A fitted model's guesses for possibly hypothetical materials:

When Pd₂Pt₃Al₂ (space group C2/m, No. 12) is calculated with ML-r2SCAN, the heat of formation is -0.7 eV/atom.
We ran ML-r2SCAN on SrSc₆V₂₂NiC₂₅ (space group Pnma, No. 62) and found that its intrinsic resistivity at 300 K is 101 μΩ·cm.
When monolayer PdSe₂ contacted by TiC(100) is calculated with ML-r2SCAN+rVV10 with HSE06 band edges (remark: this method failed a lab check), the φ_Bn is 0.9 eV.
When MgRh₂Se₄ (space group Fd-3m, No. 227) is calculated with ML-r2SCAN, the optical permittivity ε_opt is 12.
We ran ML-r2SCAN on ZrTiZn₆Ga₆ (space group Pnn2, No. 34) and found that its predicted energy band gap is 0.0 eV.
When a-Ga-Se-Ti (40 at.% Se and 11 at.% Ti, balance Ga) is calculated with ML-r2SCAN+rVV10 (remark: a learned potential made the glass), the energy of formation from the elements is -0.5 eV/atom.
When ordered CaTe₀.₂₅S₀.₇₅ (space group P2₁/m, No. 11) is calculated with ML-HSE06, the predicted energy band gap is 2.2 eV.
We ran ML-r2SCAN on ZrO₂ covered by crystalline Nb₃HfN₄ (remark: a learned potential made the glass; this method failed a lab check) and found that its effective work function is 3.6 eV.
When the Ge–HgMgS (68.75% Hg) heterointerface, (001) orientation, at the in-plane lattice constant of GaP₀.₂₅Sb₀.₇₅ is calculated with ML-HSE06 + SOC (remark: this method failed a lab check), the valence band lineup (first layer measured from the second layer) is 1.5 eV.
When C₁₆H₁₅CdClN₂O₂S (space group P-1, No. 2) is calculated with ML-r2SCAN+rVV10, the m_h* is 9 m_e.
When the Cl_O defect in NaZnPO₄ (space group P2₁/c, No. 14) is calculated with ML-r2SCAN with HSE06 band edges (remark: further charges may be stable), the (+/0) charge transition level above the VBM is 4.0 eV.
We ran ML-r2SCAN on the (100) face of ThPO₃N (space group C2/m, No. 12) and found that its E_surf is 0.8 J/m2.
When CrFe₂B₂ (space group P4/mbm, No. 127) is calculated with ML-r2SCAN, the heat of formation is -0.3 eV/atom.
We ran ML-r2SCAN with HSE06's shift on amorphous hafnium tantalum strontium oxide (Hf₀.₆₆Ta₀.₁₈Sr₀.₁₆O₁.₉₃) (remark: a learned potential made the glass; this method failed a lab check) and found that its predicted Tauc gap is 5.2 eV.
When RhAsS₄ (space group C2/m, No. 12) (at 300 K) is calculated with ML-r2SCAN+rVV10, the phonon thermal conductivity of the isotopically pure crystal is 21 W/(m·K).
We ran an ML model of the study of adsorption in HSE06 (starting from r2SCAN+rVV10's structures) on the (001) face of Sr₄Sc₁₂Ni₁₆Pd₂₉Sb₃ (space group Cmm2, No. 35) and found that its E_ads(O) from HSE06 is 0.5 eV.
We ran ML-r2SCAN+rVV10 on two-layer TiTeS (remark: this method failed a lab check) and found that its separation work is 0.32 J/m2.
When NbW₂S₅Br (space group Pm, No. 6) is calculated with ML-HSE06+D3, the predicted energy band gap is 1.0 eV.
We ran ML-r2SCAN+rVV10 on amorphous Al–Ta–Nb–O (13.6 at.% Al, 11.4 at.% Ta, 7.5 at.% Nb and 67.5 at.% O) (remark: a learned potential made the glass) and found that its Young's modulus is 99 GPa.
When AlIn₈Ga₇As₇N (space group Cmm2, No. 35) is calculated with ML-r2SCAN, the plasma energy ħω_p is 2.1 eV.
We ran ML-r2SCAN on the (10-10) face of ZnLaGeN₃ (space group P6₃/mmc, No. 194) and found that its E_surf is 1.0 J/m2.
We ran ML-r2SCAN+rVV10 with HSE06 band edges on a TaB₂(0001) (P6/mmm)/CdS(111)A (F-43m) stack (remark: this method failed a lab check) and found that its φ_Bn is 0.2 eV.
When amorphous In42Si39Zn19 oxide is calculated with ML-r2SCAN+rVV10 (remark: a learned potential made the glass), the mass density (ρ) is 4.8 g/cm^3.
We ran ML-r2SCAN with HSE06 band edges on the Te_N defect in ZnGeN₂ (space group Pna2₁, No. 33) (remark: further charges may be stable) and found that its (+/0) charge transition level above the VBM is 3.1 eV.